Task: estimate the ML-DFT (r2SCAN) result for melt-quenched amorphous As59Se24Te9Si8 (remark: a learned potential made the glass).
Answer: ε(0) 12.9

Q: What does ML-r2SCAN with HSE06 band edges give for the silver self-interstitial (Ag_i) in Ag2GeS3 [Cc] (at the chemical potential limit most favorable to the defect) (remark: further charges may be stable)?
A: The E_form (EF at midgap) is 0.67 eV.